Estimates, from a fitted model

# ML-estimated c-axis lattice constant [nm]; ML-estimated total thermal conductivity [W m⁻¹ K⁻¹]; ML-estimated Young's modulus [GPa]
Mg1.7Zn0.3P0.72Ir5B2 (P4/mbm, #127): 0.331 32.6 270
FeO4SmSr (I4/mmm, #139): 1.25 3.67 170
TlCu2Se1.95O0.05 (I4/mmm, #139): 1.49 5.6 41
B3.98CSi0.02 (R-3m, #166): 1.36 89 450
Ba3H2In2O5 (I4/mmm, #139): 1.70 1.62 75
Cs2Na2Se4Ti (P4_2/mcm, #132): 1.18 0.66 19
Ti3Al0.7Ga0.3C2 (P63/mmc): 2.15 27.8 290
Ge0.83Sn0.17Sb4Te7 (P-3m1): 2.47 0.74 48